Surrogate-model predictions

Task: estimate the estimated r²SCAN+rVV10 result for Pd(110)/Ca3SiO(100) (remark: this method failed a lab check: work of separation).
Answer: ideal work of separation 2.9 J m-2

Q: What does estimated r²SCAN+rVV10 give for CuAu(101) deposited on Mo2N(001) (remark: this method has passed no lab check, and failed one on pairs that react)?
A: The ideal work of separation is 2.79 J m-2.

Task: estimate the estimated r²SCAN+rVV10 result for BiI3(01-12)/Si(110).
Answer: ideal work of separation 1.12 J m-2

Q: What does estimated r²SCAN+rVV10 give for Ta2B(101)/FeP2(001) (remark: this method failed a lab check: work of separation)?
A: The ideal work of separation is 4.24 J m-2.

Task: estimate the estimated r²SCAN+rVV10 result for Ta3Al2C(110)/Bi2MgO6(110) (remark: this method failed a lab check: work of separation).
Answer: ideal work of separation 7.79 J m-2

Task: estimate the estimated r²SCAN+rVV10 result for Pd(111)/Fe(110).
Answer: ideal work of separation 4.44 J m-2

Task: estimate the estimated r²SCAN+rVV10 result for La(001) deposited on TiSi(001) (remark: this method has passed no lab check, and failed one on pairs that react).
Answer: ideal work of separation 2.32 J m-2

Q: What does estimated r²SCAN+rVV10 give for Nb2C(100)/TmAu(110)?
A: The ideal work of separation is 3.17 J m-2.

Q: What does estimated r²SCAN+rVV10 give for CuAu(101) deposited on NbC(110) (remark: this method has passed no lab check, and failed one on pairs that react)?
A: The ideal work of separation is 3.29 J m-2.

Task: estimate the estimated r²SCAN+rVV10 result for Nb3Pt(110)/Cu3VS4(110) (remark: this method failed a lab check: work of separation).
Answer: ideal work of separation 2.91 J m-2

Q: What does estimated r²SCAN+rVV10 give for LiPb(10-11)/V2AlC(0001)?
A: The ideal work of separation is 2.81 J m-2.

Q: What does estimated r²SCAN+rVV10 give for CuMnAs(001)/BaMoO3(100)?
A: The ideal work of separation is 1.9 J m-2.

Task: estimate the estimated r²SCAN+rVV10 result for Na(110) on PdCoO2(01−12) (delafossite structure) (remark: this method has passed no lab check, and failed one on pairs that react).
Answer: ideal work of separation 1.45 J m-2

Task: estimate the estimated r²SCAN+rVV10 result for P6/mmm La10Si8O3(10-10) on Pm-3m SrMnO3(111) (remark: this method failed a lab check: work of separation).
Answer: ideal work of separation 2.78 J m-2

Q: What does estimated r²SCAN+rVV10 give for TbZn(110)/TbVO4(110) (remark: this method failed a lab check: work of separation)?
A: The ideal work of separation is 1.69 J m-2.

Q: What does estimated r²SCAN+rVV10 give for Nb(110)/TlBiS2(10-14) (remark: this method failed a lab check: work of separation)?
A: The ideal work of separation is 3.11 J m-2.

Task: estimate the estimated r²SCAN+rVV10 result for Ni2Ge(101)/In(101).
Answer: ideal work of separation 2.12 J m-2

Task: estimate the estimated r²SCAN+rVV10 result for SrH2(011)/CuGaO2(01-12).
Answer: ideal work of separation 1.09 J m-2

Task: estimate the estimated r²SCAN+rVV10 result for Ti2GaN(0001)/Co2AlSi2(0001).
Answer: ideal work of separation 4.59 J m-2

Task: estimate the estimated r²SCAN+rVV10 result for Pnma Ni2Si(001) on P63/mmc La(0001).
Answer: ideal work of separation 3.24 J m-2

Task: estimate the estimated r²SCAN+rVV10 result for TaN(11-20) (P-6m2)/InN(10-10) (remark: this method failed a lab check: work of separation).
Answer: ideal work of separation 2.39 J m-2

Task: estimate the estimated r²SCAN+rVV10 result for Co2Si(001)/MoP(10-10).
Answer: ideal work of separation 3.08 J m-2

Task: estimate the estimated r²SCAN+rVV10 result for TiN(001) deposited on Y2Si2O7(111) (remark: this method failed a lab check: a work of adhesion's change between two substrates).
Answer: ideal work of separation 0.95 J m-2

Q: What does estimated r²SCAN+rVV10 give for SrY2O4(001)/La2O2S(0001)?
A: The ideal work of separation is 1.18 J m-2.

Task: estimate the estimated r²SCAN+rVV10 result for R-3m Bi2Te2Se(0001) on Fm-3m CaF2(111).
Answer: ideal work of separation 0.21 J m-2

Task: estimate the estimated r²SCAN+rVV10 result for RbYS2(10-14)/AlPO4(10-10).
Answer: ideal work of separation 0.48 J m-2

Task: estimate the estimated r²SCAN+rVV10 result for LuS(100)/ThGe(100).
Answer: ideal work of separation 1.3 J m-2

Q: What does estimated r²SCAN+rVV10 give for Fm-3m Co2MnGa(100) on Pm-3m NbIr3(111)?
A: The ideal work of separation is 5.41 J m-2.

Task: estimate the estimated r²SCAN+rVV10 result for AuSn(10-10)/RbHoSe2(10-11) (remark: this method failed a lab check: work of separation).
Answer: ideal work of separation 0.65 J m-2

Task: estimate the estimated r²SCAN+rVV10 result for La(001) deposited on B-terminated ScB2(11−21) (remark: this method has passed no lab check, and failed one on pairs that react).
Answer: ideal work of separation 3.37 J m-2

Q: What does estimated r²SCAN+rVV10 give for Ti(0001)/ZrRu(100)?
A: The ideal work of separation is 5.53 J m-2.

Task: estimate the estimated r²SCAN+rVV10 result for MgCu2(111)/UO3(100) (remark: this method failed a lab check: work of separation).
Answer: ideal work of separation 2.45 J m-2